Approximate values from a learned model for known or invented materials.

With ML-r2SCAN+rVV10, we obtain for Hf₀.₄₅Sr₀.₃₈Ti₀.₁₇O₁.₆₂ glass (remark: a learned potential made the glass) a Young's modulus of 91 GPa.
With ML-r2SCAN+rVV10, we obtain for SrNb6Te6 (space group C2/m) a G-modulus of 32 GPa.
Calculations on a P interstitial defect in monoclinic Er₃LaS₆ (space group P2₁/m) with an ML model of the study of a defect (r2SCAN+rVV10, against HSE06's band edges) (remark: further charges may be stable) yield an E_form (mid-gap Fermi level, growth conditions favoring the defect) of 1.9 eV.
With ML-DD-RSH-CAM, we obtain for Rh on the Sr site in triclinic Hf₃O₁₂SnSr₄ (space group P1̄) (remark: further charges may be stable) a (-1/0) thermodynamic transition level above the valence band edge of 5.1 eV.
Calculations on BL Cu₂Cl(OLi)₃ with ML-r2SCAN+rVV10 (remark: this method failed a lab check) yield an interfacial work of separation of 0.37 J/m2.
Calculations on the (Mg_Al + Al_Mg) defect complex in monoclinic AlCuMgTe₃ (space group P2₁) (charge: 0) with ML-r2SCAN+rVV10 yield an energy cost of swapping two nearby atoms of 0.5 eV.
Calculations on orthorhombic Ba₃₅O₃₇Se₃V₂Zn (space group P2₁2₁2₁) with ML-r2SCAN yield a predicted Eg of 0.7 eV.
With ML-r2SCAN+rVV10, we obtain for C8H6Zn2O6S3 (space group P42/m) an electron effective mass of 5 mₑ.
Calculations on tetragonal BaKO₄Sb (space group I4mm) with ML-r2SCAN yield a hole effective mass mp* of 4 mₑ.
Calculations on LaAuNp2 (space group Amm2) with ML-r2SCAN yield a G-modulus of 23 GPa.
With ML-r2SCAN+U on a learned potential's paths, we obtain for V(O) migration in rhombohedral MnNiO₃ (space group R3̄) (ion charge: -2, path: the easiest) a migration barrier of 1.3 eV.
With an ML model of the study of a defect (r2SCAN, against HSE06's band edges, with one trapped carrier's self-interaction removed), we obtain for Lu on Nb's site in LuNbO4 (space group C2/c) (remark: further charges may be stable) an E_form (mid-gap Fermi level, growth conditions favoring the defect) of 0.1 eV.
Calculations on monoclinic BaO₉Ru₂Ti₂ (space group C2) with ML-r2SCAN yield a G-modulus of 58 GPa.
Calculations on the (202̄1) surface of hexagonal CdSe (space group P6₃mc) with ML-PBEsol yield an ionisation energy of 5.8 eV.
With ML-r2SCAN with HSE06 band edges, we obtain for interstitial V in GdVO4 (space group I41/a) (in the growth that favours it most) (remark: further charges may be stable) a defect formation energy E^f for a mid-gap Fermi level of 0.0 eV.
With an ML model of a dielectric-dependent hybrid + spin-orbit coupling, we obtain for the KTaO₃/AgNbO₃ interface grown on PbZr₀.₅Ti₀.₅O₃(001) (remark: this method failed a lab check) a band offset VBM(KTaO₃) − VBM(AgNbO₃) of -0.7 eV.
Calculations on Ho on Zn's site in MgZnO2 (space group Pmc21) (in the growth that favours it most) with ML-r2SCAN with HSE06 band edges (remark: further charges may be stable) yield a defect formation energy E^f for a mid-gap Fermi level of 0.0 eV.
Calculations on tetragonal BaNa₂S₄Si (space group I4̄2m) with ML-r2SCAN yield a ΔEf of -1.5 eV per atom.
With ML-r2SCAN, we obtain for Cr2NiBi (space group Amm2) a plasma energy ħω_p of 2.7 eV.
With an ML model of the study of a defect (r2SCAN+rVV10, against HSE06's band edges), we obtain for a C interstitial defect in tetragonal CdHgTe₂ (space group P4̄m2) (remark: further charges may be stable) an E_form (mid-gap Fermi level, growth conditions favoring the defect) of 4.6 eV.
Calculations on monoclinic Ca₁₁Se₁₀Si₄Sr (space group P2₁/m) with ML-HSE06 yield a predicted Eg of 1.3 eV.
Calculations on InGaAs₂(100) [zincblende (110)] covered by SrPd₂(100) with ML-r2SCAN+rVV10 (remark: this method failed a lab check) yield a separation work of 1.7 J/m2.
Calculations on TiIr/CdS(0001̄) with ML-r2SCAN yield an interface energy E_int of -0.2 J/m2.
With ML-r2SCAN+rVV10, we obtain for the (110) surface of VMoTeSe3 (space group Pmn21) an electron work function of 5.2 eV.
Calculations on GaSb/Hg0.5Zn0.5Te on CdTe(001) with ML-HSE06 + spin-orbit coupling (remark: this method failed a lab check) yield a band offset CBM(Hg₀.₅Zn₀.₅Te) − CBM(GaSb) of 0.0 eV.
Calculations on cubic HfSi₂V (space group Fm3̄m) with ML-r2SCAN yield a ΔEf of -0.4 eV per atom.
Calculations on a neutral S vacancy in monoclinic GeLiSSe (space group C2/m) (S-rich conditions) with ML-HSE06+D3 yield an E_form of 1.6 eV.
Calculations on tetragonal Ca₂Ge₄Pd₃Rh (space group P4̄m2) with ML-r2SCAN yield a plasma energy ħω_p of 4.6 eV.
With ML-r2SCAN, we obtain for tetragonal Bi₇KTe₉ (space group P4/mmm) a bulk modulus B of 31 GPa.
Calculations on hafnium aluminum oxynitride glass (Hf₀.₆₄Al₀.₃₆O₁.₃₉₂N₀.₂₈₅) with ML-r2SCAN with HSE06's shift (remark: a learned potential made the glass; this method failed a lab check) yield a predicted Tauc gap of 4.3 eV.
With an ML model of a dielectric-dependent hybrid + spin-orbit coupling, we obtain for the AgTaO₃/Sr₀.₅Pb₀.₅ZrO₃ interface grown on PbSnO₃(001) (remark: this method failed a lab check) a band offset CBM(Sr₀.₅Pb₀.₅ZrO₃) − CBM(AgTaO₃) of 1.3 eV.
Calculations on Mg4AlInTe4Se3 (space group P3) with ML-r2SCAN+rVV10 yield an electron effective mass of 0.3 mₑ.